Q: What does ML-r2SCAN+rVV10 give for C13H13ClCuN2O2 in P-1?
A: The hole effective mass m<sub>h</sub>* is 16 mₑ.

Task: estimate the ML-r2SCAN+rVV10 result for RbCd(HO3)Cl2 in P63/mmc.
Answer: CBM effective mass 0.5 mₑ

Q: What does ML-r2SCAN with hybrid band edges give for Sc<sub>0.7</sub>Hf<sub>0.3</sub>S<sub>1.65</sub> in contact with GaN (remark: a learned potential made the glass; this method failed a lab check)?
A: The CBO (insulator relative to the semiconductor) is 1.0 eV.

Task: estimate the ML-r2SCAN+rVV10 with HSE06 band edges result for monolayer PbI2 on Td-WTe2 (remark: this method failed a lab check).
Answer: electron barrier height 0.4 eV

Q: What does ML-r2SCAN give for Ni<sub>2</sub>Pd<sub>4</sub>Au in C2/m?
A: The plasma energy ħω_p is 4.8 eV.

Task: estimate the ML-TASK result for Mg<sub>2</sub>Ga<sub>2</sub>S<sub>5</sub> in P-3m1.
Answer: predicted bandgap energy 2.7 eV

Q: What does ML-r2SCAN give for sodium bismuthate in R-3?
A: The predicted bandgap energy is 1.7 eV.

Q: What does ML-r2SCAN give for a (001)-oriented surface of NaGdP<sub>2</sub>Se<sub>6</sub> in P-1 (from the bulk band edges)?
A: The ionization potential (IP) is 5.9 eV.

Task: estimate the ML-r2SCAN result for a BiNb electrode on ZrO<sub>2</sub>, interfacial oxygen 7 nm⁻² (remark: a learned potential made the glass; this method failed a lab check).
Answer: metal gate effective work function 4.5 eV

Q: What does ML-r2SCAN, quasi-harmonic to first order give for GdNiCu2 in Cmcm?
A: The mean linear thermal expansion coefficient at 300 K from r2SCAN is 14 ppm/°C.

Q: What does ML-HSE06 + SOC give for the interface of Ge with AlP<sub>0.75</sub>As<sub>0.25</sub>, (001) orientation, at the in-plane lattice constant of Si<sub>0.21875</sub>Ge<sub>0.78125</sub> (remark: this method failed a lab check)?
A: The CBO (second layer relative to the first layer) is -0.4 eV.

Q: What does ML-HSE06 give for Zn<sub>Se</sub> in ordered Mg<sub>0.25</sub>Zn<sub>0.75</sub>Se in P-43m (remark: further charges may be stable)?
A: The trap level E<sub>t</sub> − E<sub>v</sub> (+1/0) is 1.8 eV.

Q: What does an ML model of a learned potential give for amorphous gallium aluminum oxide (Ga<sub>0.84</sub>Al<sub>0.16</sub>O<sub>1.5</sub>)?
A: The density is 4.1 g/cc.

Q: What does ML-r2SCAN+rVV10 with HSE06 band edges give for YSe(100) (Fm-3m) on an AgGaS<sub>2</sub>(101) (I-42d) substrate (remark: this method failed a lab check)?
A: The electron barrier height is 0.5 eV.

Q: What does ML-r2SCAN+rVV10 give for amorphous Nb66Fe18Ta16 oxide (remark: a learned potential made the glass)?
A: The formation energy is -2.8 eV atom⁻¹.

Q: What does ML-r2SCAN give for a (10-10)-oriented surface of Er(ClO<sub>4</sub>)<sub>3</sub> in P6<sub>3</sub>/m (remark: 4f levels left out)?
A: The ionization potential (IP) is 8.9 eV.

Task: estimate the ML-r2SCAN, quasi-harmonic to first order result for GdAlTeO<sub>6</sub> in P-31c.
Answer: mean linear thermal expansion coefficient at 300 K from r2SCAN 5 ppm/°C

Task: estimate the ML-r2SCAN+U result for MgZnCdSeO<sub>6</sub> in R3.
Answer: compression modulus 154 GPa

Task: estimate the ML-r2SCAN with HSE06 band edges result for Be4B on 6H-SiC(000-1) (remark: this method failed a lab check).
Answer: electron barrier height 1.7 eV

Q: What does ML-r2SCAN give for a LaRu<sub>2</sub>/InGaAs<sub>2</sub>(001) Schottky contact?
A: The interfacial energy is -1.6 J m-2.

Q: What does ML-r2SCAN give for neutral V<sub>O</sub> in BeIn<sub>2</sub>GeO<sub>6</sub> in C2 (under oxygen-rich conditions)?
A: The energy of formation is 4.0 eV.

Task: estimate the ML-r2SCAN result for PbHoBiSe<sub>3</sub> in Pnma.
Answer: CBM effective mass 0.4 mₑ

Q: What does ML-r2SCAN give for neutral V<sub>O</sub> in Li<sub>2</sub>ZnTiO<sub>4</sub> in Pc (under oxygen-rich conditions)?
A: The energy of formation is 5.4 eV.

Q: What does an ML model of the study of a defect (r2SCAN, against HSE06's band edges) give for B on Si's site in CaSiN2 in I-42d (remark: further charges may be stable)?
A: The defect formation energy (DFE) with E<sub>F</sub> at the center of the band gap, under defect-favoring growth conditions is 1.7 eV.

Q: What does ML-r2SCAN+rVV10 give for amorphous Ge–Sb–Se (16 at.% Ge, 46 at.% Sb and 38 at.% Se) (remark: a learned potential made the glass)?
A: The density is 5.4 g/cc.

Task: estimate the ML-r2SCAN+rVV10 on a learned potential's paths result for Ca migration by the vacancy mechanism in Ca2MnFeSe2O2 in P-4m2 (charge: 1, path: the easiest).
Answer: migration energy barrier 1.3 eV

Q: What does ML-r2SCAN give for SrLa4Au5 in P4/mmm?
A: The compression modulus is 65 GPa.

Task: estimate the ML-HSE06 + SOC result for the interface of Zn<sub>0.375</sub>Cd<sub>0.625</sub>S<sub>0.0625</sub>Se<sub>0.9375</sub> with In<sub>0.25</sub>Al<sub>0.75</sub>As<sub>0.75</sub>Sb<sub>0.25</sub>, (001) orientation, at the in-plane lattice constant of In<sub>0.1875</sub>Al<sub>0.8125</sub>As<sub>0.5</sub>Sb<sub>0.5</sub> (remark: this method failed a lab check).
Answer: CBO (second layer relative to the first layer) 0.8 eV

Task: estimate the ML-r2SCAN+rVV10 result for neutral V<sub>Ba</sub> in Ba<sub>3</sub>GeCl<sub>2</sub> in Fddd (under barium-rich conditions).
Answer: energy of formation 2.8 eV

Q: What does ML-r2SCAN+rVV10 with HSE06 band edges give for single-layer HfSe<sub>2</sub> contacted by Au(100) (remark: this method failed a lab check)?
A: The electron barrier height is 0.3 eV.

Task: estimate the ML-r2SCAN result for a (30-31)-oriented surface of PbTiTeO<sub>6</sub> in P-31c (from the bulk band edges).
Answer: ionization potential (IP) 6.4 eV

Q: What does ML-r2SCAN+rVV10 with HSE06 band edges give for Zn on Cd's site in ZnCdTe2 in P3m1 (in the growth that favours it most) (remark: further charges may be stable)?
A: The formation energy for E<sub>F</sub> in the middle of the band gap is 0.0 eV.